These calculated values have been blurred a little, so none is exact

{"formula": "cuprite Cu2O", "sg": "Pn-3m", "case": "Ni interstitial migration, charge state 0", "xc": "approximate HSE", "remark": "At the highest saddle the closed shell isn't the lowest electronic state", "migration barrier (in all three dimensions) [eV]": 0.4}
{"formula": "ZrO2", "sg": "P21/c", "case": "Ge migration by the interstitial mechanism, monoclinic, charge 0", "xc": "approximate r²SCAN", "migration barrier (within the (1 0 0) plane) [eV]": 2.47}
{"formula": "WS2", "sg": "P63/mmc", "case": "Fe migration by the interstitial mechanism, bulk 2H, charge 0, unpaired electrons: 2", "xc": "approximate HSE", "migration barrier (within the (0 0 1) plane) [eV]": 0.41}
{"formula": "anatase TiO2", "sg": "I41/amd", "case": "He interstitial migration, charge state 0", "xc": "approximate HSE", "migration barrier (in all three dimensions) [eV]": 0.23}